ML SnO contacted by graphite by ML-r2SCAN+rVV10 with HSE06 band edges (remark: this method failed a lab check) → Schottky barrier height for electrons 2.38 eV
ML GaS contacted by ZrC(100) by ML-r2SCAN+rVV10 with HSE06 band edges (remark: this method failed a lab check) → Schottky barrier height for electrons 0.35 eV
monolayer HfSe2 on Ta(110) by ML-r2SCAN+rVV10 with HSE06 band edges (remark: this method failed a lab check) → Schottky barrier height for electrons 0.30 eV
ML MoTe2 contacted by Ta(111) by ML-r2SCAN+rVV10 with HSE06 band edges (remark: this method failed a lab check) → Schottky barrier height for electrons 0.63 eV
ML BiOI contacted by Zn(10-10) by ML-r2SCAN+rVV10 with HSE06 band edges (remark: this method failed a lab check) → Schottky barrier height for electrons -0.32 eV
ML WSe2 contacted by Ti3C2Cl2 by ML-r2SCAN+rVV10 with HSE06 band edges (remark: this method failed a lab check) → Schottky barrier height for electrons 1.14 eV
ML GeS contacted by As(01-12) by ML-r2SCAN+rVV10 with HSE06 band edges (remark: this method failed a lab check) → Schottky barrier height for electrons 1.30 eV
ML ZrNCl contacted by Tl(0001) by ML-r2SCAN+rVV10 with HSE06 band edges (remark: this method failed a lab check) → Schottky barrier height for electrons 0.10 eV
monolayer HfS2 on Pb(100) by ML-r2SCAN+rVV10 with HSE06 band edges (remark: this method failed a lab check) → Schottky barrier height for electrons 0.26 eV
ML PdS2 contacted by Sn(101) by ML-r2SCAN+rVV10 with HSE06 band edges (remark: this method failed a lab check) → Schottky barrier height for electrons 0.49 eV
ML PbI2 contacted by Ag(100) by ML-r2SCAN+rVV10 with HSE06 band edges (remark: this method failed a lab check) → Schottky barrier height for electrons -0.25 eV
monolayer WSSe (S side down) on In(101) by ML-r2SCAN+rVV10 with HSE06 band edges (remark: this method failed a lab check) → Schottky barrier height for electrons 0.25 eV
ML ZrNCl contacted by NiSi2(110) by ML-r2SCAN+rVV10 with HSE06 band edges (remark: this method failed a lab check) → Schottky barrier height for electrons 0.27 eV
monolayer MoSe2 on NbC(100) by ML-r2SCAN+rVV10 with HSE06 band edges (remark: this method failed a lab check) → Schottky barrier height for electrons 0.30 eV
ML MoSi2N4 contacted by Nb(110) by ML-r2SCAN+rVV10 with HSE06 band edges (remark: this method failed a lab check) → Schottky barrier height for electrons 0.06 eV
ML WSi2N4 contacted by Pb(110) by ML-r2SCAN+rVV10 with HSE06 band edges (remark: this method failed a lab check) → Schottky barrier height for electrons 0.63 eV
ML HfS2 contacted by Cd(0001) by ML-r2SCAN+rVV10 with HSE06 band edges (remark: this method failed a lab check) → Schottky barrier height for electrons 0.23 eV
ML InSe contacted by Rh(110) by ML-r2SCAN+rVV10 with HSE06 band edges (remark: this method failed a lab check) → Schottky barrier height for electrons 0.70 eV
ML Bi2Se3 contacted by Cu(110) by ML-r2SCAN+rVV10 with HSE06 band edges (remark: this method failed a lab check) → Schottky barrier height for electrons -0.81 eV
ML PtTe2 contacted by Co(10-10) by ML-r2SCAN+rVV10 with HSE06 band edges (remark: this method failed a lab check) → Schottky barrier height for electrons 0.95 eV
ML PtSe2 contacted by PdTe2 by ML-r2SCAN+rVV10 with HSE06 band edges (remark: this method failed a lab check) → Schottky barrier height for electrons 0.75 eV
monolayer WSSe (S side down) on Ag(111) by ML-r2SCAN+rVV10 with HSE06 band edges (remark: this method failed a lab check) → Schottky barrier height for electrons 0.33 eV
ML ZrNCl contacted by Zn(10-10) by ML-r2SCAN+rVV10 with HSE06 band edges (remark: this method failed a lab check) → Schottky barrier height for electrons 0.21 eV
ML InSe contacted by Ru(11-20) by ML-r2SCAN+rVV10 with HSE06 band edges (remark: this method failed a lab check) → Schottky barrier height for electrons 1.03 eV
monolayer GeS on NiSi2(111) by ML-r2SCAN+rVV10 with HSE06 band edges (remark: this method failed a lab check) → Schottky barrier height for electrons 1.12 eV
monolayer SnSe on PdBi2 by ML-r2SCAN+rVV10 with HSE06 band edges (remark: this method failed a lab check) → Schottky barrier height for electrons 0.60 eV
ML MoS2 contacted by VN(100) by ML-r2SCAN+rVV10 with HSE06 band edges (remark: this method failed a lab check) → Schottky barrier height for electrons 0.22 eV
ML WSi2N4 contacted by VN(100) by ML-r2SCAN+rVV10 with HSE06 band edges (remark: this method failed a lab check) → Schottky barrier height for electrons 0.68 eV
ML ZrS3 contacted by HfSiS by ML-r2SCAN+rVV10 with HSE06 band edges (remark: this method failed a lab check) → Schottky barrier height for electrons 0.19 eV
ML HfSe2 contacted by Ti(0001) by ML-r2SCAN+rVV10 with HSE06 band edges (remark: this method failed a lab check) → Schottky barrier height for electrons 0.32 eV
monolayer Sb2Te3 on HfTe2 by ML-r2SCAN+rVV10 with HSE06 band edges (remark: this method failed a lab check) → Schottky barrier height for electrons 0.36 eV
ML MoS2 contacted by TiC(100) by ML-r2SCAN+rVV10 with HSE06 band edges (remark: this method failed a lab check) → Schottky barrier height for electrons 0.49 eV